Estimates, from a fitted model

Columns: ML-estimated fundamental band gap [electron-volts]; ML-estimated melting temperature T_m [kelvins]; ML-estimated Debye temperature [K]; ML-estimated H_V [GPa]; ML-estimated formation enthalpy per atom [eV/atom]
K0.5Li2.5PrSb2 is 0.67 1391 271 2.6 -0.92
Na12EuO6F3 is 3.42 1217 420 2.4 -2.17
SnS1.25O0.75 is 2.32 1162 277 3.6 -0.97
CuGe1.2Zn0.8I (P2_1/c) is 1.60 810 193 2.2 -0.26
TbMn0.92Cd0.08O3 is 1.44 2045 444 13 -2.99
NaO0.96S0.04H is 4.76 651 375 1.4 -1.46
SmTeO3 (Pnma) is 3.41 1551 319 5.0 -2.49
GaSnSeAs is 0.74 1001 219 2.6 -0.42